1. KTa0.25Sb0.75O3/AgNbO3 heterojunction, (001) orientation, at the in-plane lattice constant of KTaO3: an ML model of a dielectric-dependent hybrid with spin–orbit coupling (remark: this method failed a lab check) VBO (KTa0.25Sb0.75O3 − AgNbO3) -1.2 eV
2. cubic TbPtSb (space group F-43m), Rh in an interstitial position, optimal growth conditions for forming the defect: ML-r²SCAN with HSE06 band edges (remark: further charges may be stable) defect formation enthalpy with the Fermi energy at midgap 1.8 eV
3. triclinic Ba2Gd2Bi8Te3O14 (space group P1): ML-HSE06 hybrid DFT ε_inf 6.7
4. (100)-oriented orthorhombic Sc5Ge2Sb2 surface (space group Cmcm): ML-r2SCAN meta-GGA work function 4.4 eV